Estimated by a model fitted to DFT

Within surrogate r²SCAN+rVV10, the Pt(100) (Fm-3m)/BaPd(010) (Cmcm) interface is found to have an ideal work of separation of 2.54 J/m2.

Within surrogate r²SCAN+rVV10, the NbRh3(111) (Pm-3m)/WSi2(110) (I4/mmm) interface is found to have an ideal work of separation of 5.02 J/m2.